YMg4Pt2 (P42/mnm, tetragonal) was studied in ML-DFT-r2SCAN, where its average linear thermal expansion coefficient at 300 K equals 13.1 10⁻⁶/K. Within ML-r²SCAN+rVV10, the (11-21) surface of Ge2HN3 (P63/mcm) is found to have an E_vac − E_VBM of 5.80 eV. Within ML-DFT-r2SCAN, melt-quenched amorphous NiCaSi (atomic ratio Ni:Ca:Si = 65:29:6) (remark: a learned potential made the glass) is found to have a mass per unit volume of 5.21 g/cm^3. Within ML-DFT-r2SCAN, Ag5SF4 (I4/m, tetragonal) is found to have an estimated energy gap of 0.00 eV. Within ML-DFT-r2SCAN, glassy Sn27.6Ga4.8Hf1.7O65.9 (remark: a learned potential made the glass) is found to have a low-frequency dielectric constant of 14.5. amorphous Ni81Ir10P9 was studied in ML-DFT-r2SCAN (remark: a learned potential made the glass; the modulus is about 15% above a fully relaxed glass's), where its Young modulus equals 127 GPa. Within ML-HSE06 + spin-orbit coupling, the GaSb0.3125P0.6875/GaSb0.125As0.875 interface, (001) orientation, at the in-plane lattice constant of GaAs (remark: this method failed a lab check) is found to have a valence band step from GaAs0.875Sb0.125 to GaP0.6875Sb0.3125 of -0.04 eV. RbMnSe4·H2O (C2/c, monoclinic) was studied in ML-r²SCAN+U and HSE06, where its high-frequency dielectric constant equals 5.30. Within ML-r²SCAN+rVV10 with HSE06 band edges, Fddd InOF(100) on Pnma GeS(100) is found to have a valence band step from GeS to InOF of -3.12 eV. Within ML-r²SCANh, Ti2HfO6 (C2) (remark: without LO-TO splitting) is found to have a highest optical phonon frequency at Γ of 828 1/cm. Within ML-DFT-r2SCAN, a (02-21) slab of CaZnO2 (P3121, trigonal) is found to have a surface energy σ of 1.15 J m⁻². Within ML-DFT-r2SCAN, the interface between CuRu and a-HfO2 (remark: a learned potential made the glass) is found to have an ideal work of separation with unrelaxed surfaces of 1.49 J m⁻². monolayer MoSi2N4 on a Td-WTe2 electrode was studied in ML-r²SCAN+rVV10, where its work of separation without relaxation equals 0.26 J m⁻². Co vacancy in Ta2CoIrSn2 (I-42d) was studied in ML-r²SCAN with HSE06 band edges (remark: further charges may be stable), where its (0/+) thermodynamic transition level above the valence band edge equals 1.19 eV. Within ML-HSE06 + spin-orbit coupling, the Zn0.625Cd0.375S0.5Se0.5/ZnSe interface, (001) orientation, at the in-plane lattice constant of GaAs (remark: this method failed a lab check) is found to have a conduction band step from Zn0.625Cd0.375S0.5Se0.5 to ZnSe of 0.34 eV. Be5O5H (Cm, monoclinic) was studied in ML-DFT-r2SCAN, where its conduction-band effective mass equals 1.27 mₑ. the β-AlGa0.75In0.25O3/β-Ga0.5Al1.5O3 interface, (001) orientation, at the in-plane lattice constant of β-AlGaO3 was studied in an ML model of a dielectric-dependent hybrid + spin-orbit coupling (remark: this method failed a lab check), where its valence band step from β-Al1.5Ga0.5O3 to β-AlIn0.25Ga0.75O3 equals 0.23 eV. A (100) slab of lutetium(III) oxide (Aea2, orthorhombic) was studied in ML-DFT-r2SCAN, where its E_vac − E_VBM equals 5.47 eV. Within ML-DFT-r2SCAN, a (40-1) slab of K3LaY2Te6 (C2/m, monoclinic) is found to have a surface energy σ of 0.33 J m⁻². Within ML-DFT-r2SCAN, Dy6SiTe12S3O43 (I41/amd, tetragonal) is found to have an effective mass of a hole (m*h) of 9.0 mₑ. Sr2GdTaSi2O10 (P-1, triclinic) was studied in ML-DFT-HSE06, where its estimated energy gap equals 5.79 eV. Interstitial Al diffusion in Al3Si2 (P4/mmm, tetragonal) (path: the easiest) was studied in ML-r²SCAN on a learned potential's paths, where its migration energy equals 0.31 eV. a Sc3In/InAs(110) Schottky junction was studied in ML-r²SCAN with HSE06 band edges (remark: this method failed a lab check), where its n-type barrier height equals -0.55 eV. A pair of Hg_F and F_Hg antisite defects in K2PbHgF8 (P2/m, monoclinic) (charge: 0) was studied in ML-r²SCAN+rVV10, where its close anti-site pair energy equals 2.67 eV.